Estimated by a model fitted to DFT

With ML-r2SCAN+rVV10, we obtain for an orthorhombic IrGe(001)/tetragonal TaO₂(110) stack a work of separation of 1.3 J/m². Calculations on the Y(0001)–Ti-ended 211 MAX-type Ti₂AlN(0001) interface with ML-r2SCAN+rVV10 (remark: this method has passed no lab check, and failed one on pairs that react) yield a work of separation of 3.3 J/m². Calculations on a tetragonal CoPt(100)/tetragonal Pd₄S(110) stack with ML-r2SCAN+rVV10 yield a work of separation of 4 J/m². Calculations on Pbam Ru5Si3(010) on Pbcm TlF(001) with ML-r2SCAN+rVV10 (remark: this method failed a lab check: work of separation) yield a work of separation of 1 J/m². Calculations on a cubic HoTl(110)/cubic Nb₃Ge(110) stack with ML-r2SCAN+rVV10 yield a work of separation of 3.2 J/m². With ML-r2SCAN+rVV10, we obtain for the Sr(001)–TiSi₂(111) (C54 type) interface (remark: this method has passed no lab check, and failed one on pairs that react) a work of separation of 1.6 J/m². Calculations on a hexagonal CuS(0001)/orthorhombic MoO₃(100) stack with ML-r2SCAN+rVV10 (remark: this method failed a lab check: work of separation) yield a work of separation of 0.7 J/m². Calculations on Pm-3m LuPd(111) on P21 AsS2(100) with ML-r2SCAN+rVV10 (remark: this method failed a lab check: work of separation) yield a work of separation of 3.8 J/m². With ML-r2SCAN+rVV10, we obtain for a B1 LaBi(100)/high-temperature BaGeO₃(001) stack (remark: this method failed a lab check: work of separation) a work of separation of 0.9 J/m². Calculations on P4/mmm FePt(001) on P63/mcm Zr5Ge3(10-10) with ML-r2SCAN+rVV10 yield a work of separation of 4.5 J/m². With ML-r2SCAN+rVV10, we obtain for a Cu3Au-type NbIr₃(100)/α-CaF₂(110) stack (remark: this method failed a lab check: work of separation) a work of separation of 1.1 J/m². With ML-r2SCAN+rVV10, we obtain for a rutile-type IrO₂(100)/half-Heusler TmNiSb(110) stack (remark: this method failed a lab check: work of separation) a work of separation of 3.4 J/m². With ML-r2SCAN+rVV10, we obtain for a cubic LaPt₂(111)/cubic YB₁₂(111) stack a work of separation of 4.3 J/m². Calculations on an orthorhombic ScSi(111)/zircon-type ZrSiO₄(110) stack with ML-r2SCAN+rVV10 (remark: this method failed a lab check: work of separation) yield a work of separation of 1.1 J/m². Calculations on a cubic Rb₂O(100)/β-Li₃Sb(100) stack with ML-r2SCAN+rVV10 yield a work of separation of 1.3 J/m². Calculations on a cubic GaAs(111)A/tetragonal BaS₃(100) stack with ML-r2SCAN+rVV10 yield a work of separation of 1 J/m². Calculations on a tetragonal CuInS₂(110)/cubic Cu₃NbS₄(110) stack with ML-r2SCAN+rVV10 yield a work of separation of 0.8 J/m². With ML-r2SCAN+rVV10, we obtain for Co(0001) on B-ended MgB2(0001) (aluminium diboride structure) (remark: this method has passed no lab check, and failed one on pairs that react) a work of separation of 5.2 J/m². Calculations on Fm-3m Pb(100) on Fm-3m LiF(100) with ML-r2SCAN+rVV10 (remark: this method failed a lab check: work of separation) yield a work of separation of 0.2 J/m². Calculations on P4/mmm MnPt(110) on Pm-3m Sc3InN(100) with ML-r2SCAN+rVV10 yield a work of separation of 3 J/m². Calculations on a hexagonal Hf₅Si₃(101̄1)/cubic PbSe(111) stack with ML-r2SCAN+rVV10 (remark: this method failed a lab check: work of separation) yield a work of separation of 2 J/m². Calculations on a cubic ScAl₃(110)/hexagonal NbAu₂(101̄0) stack with ML-r2SCAN+rVV10 yield a work of separation of 3.5 J/m². With ML-r2SCAN+rVV10, we obtain for a tetragonal CuAu(001)/α-Tl(101̄0) stack a work of separation of 1.9 J/m². With ML-r2SCAN+rVV10, we obtain for an orthorhombic YGe(001)/orthorhombic InS(010) stack (remark: this method failed a lab check: work of separation) a work of separation of 1.5 J/m². Calculations on Pm-3m UO3(110) on Fddd Ag2SO4(011) with ML-r2SCAN+rVV10 yield a work of separation of 1 J/m². Calculations on an α-Tl(0001)/hexagonal BaAgSb(0001) stack with ML-r2SCAN+rVV10 (remark: this method failed a lab check: work of separation) yield a work of separation of 0.9 J/m². With ML-r2SCAN+rVV10, we obtain for a cubic BaF₂(111)/tetragonal RbAlF₄(001) stack a work of separation of 0.1 J/m². With ML-r2SCAN+rVV10, we obtain for a cubic MgAg(111)/hexagonal FeSn(101̄0) stack a work of separation of 1.9 J/m². With ML-r2SCAN+rVV10, we obtain for a 3C-Ag(110)/cubic RuAl(100) stack a work of separation of 2.9 J/m². Calculations on the V(110)–lithiophosphate-type Li₃PO₄(010) interface with ML-r2SCAN+rVV10 (remark: this method failed a lab check: a work of adhesion's change between two substrates) yield a work of separation of 1 J/m². With ML-r2SCAN+rVV10, we obtain for Fd-3m SrPd2(110) on Pm-3m LaSn3(110) a work of separation of 2.3 J/m². With ML-r2SCAN+rVV10, we obtain for a trigonal PtSe₂(0001)/cubic KCl(100) stack (remark: this method failed a lab check: work of separation) a work of separation of 0.3 J/m².